Machine-learning estimates, not calculations

| formula | method | ideal work of separation (W_sep) [J m⁻²] |
|---|---|---|
| Pmc2₁ ScAlN₂(110) [wurtzite (10-10)] on top of Fm-3m RbBr(110) | surrogate r2SCAN+rVV10 | 0.74 |
| I4/mcm Fe₂B(211) on top of Pm-3m VRh₃(110) | surrogate r2SCAN+rVV10 | 4.78 |